Machine-learning estimates, not calculations

Crystal & Symmetry & Case & Method & Result \\
\hline
monoclinic hafnium oxide & P2$_1$/c & Ni$_\text{Hf}$–Mg$_\text{Hf}$ center & ML-estimated HSE & E$_b$ for Mg$_\text{Hf}^{2-}$ + Ni$_\text{Hf}^{2-}$ -> (Mg$_\text{Hf}$–Ni$_\text{Hf}$)$^{4-}$ (positive means attraction) -0.59 eV \\
wurtzite gallium nitride & P6$_3$mc & pair made of a vanadium interstitial defect and a gallium interstitial & surrogate HSE & E$_b$ for Ga$_\text{i}^{+}$ + vanadium$_\text{i}^{0}$ + e⁻ -> (Ga$_\text{i}$–vanadium$_\text{i}$)$^{0}$ (positive means attraction) 1.84 eV \\